Pr₂₁Y₃Al₂Ga₁₄ (P-3m1, no. 164); ML-r2SCAN; universal anisotropy index: 0.43
Ni₄As₃Pt₄Au₃ (Immm, no. 71); ML-r2SCAN; universal anisotropy index: 1.05
Ti₃ZnGa₂Ni₂Pt₂ (R3m, no. 160); ML-r2SCAN; universal anisotropy index: 0.76
Ba₂AgAuGe₂ (P-6m2, no. 187); ML-r2SCAN+rVV10; universal anisotropy index: 0.263
K₂LiAlMo₃O₁₂ (P2₁, no. 4); ML-r2SCAN; universal anisotropy index: 0.71
In₈Cu₅Au (I-4, no. 82); ML-r2SCAN; universal anisotropy index: 0.219
Li₂Y₉Cr₁₂In₃Pt₄ (R-3m, no. 166); ML-r2SCAN; universal anisotropy index: 0.206
KMo₃I₃Cl₄ (P-31c, no. 163); ML-r2SCAN+U+rVV10; universal anisotropy index: 1.32
SrMgSn₂Zn (I-4m2, no. 119); ML-r2SCAN; universal anisotropy index: 0.46
Au5Ga4 (Immm); ML-r2SCAN; universal anisotropy index: 2.21
Sc2CuB4O10 (P21/c); ML-r2SCAN; universal anisotropy index: 0.124
CsSr(CO3)F (P1); ML-r2SCAN; universal anisotropy index: 0.63
La9BiTe3P3Se2 (R3); ML-r2SCAN+rVV10; universal anisotropy index: 1.27
SrHf₂Ga₂Ge₂ (Immm, no. 71); ML-r2SCAN; universal anisotropy index: 0.47
Li2ZrO3 (C2/c); ML-r2SCAN; universal anisotropy index: 1.96
Zr₆AlSb (Pm-3, no. 200); ML-r2SCAN; universal anisotropy index: 0.43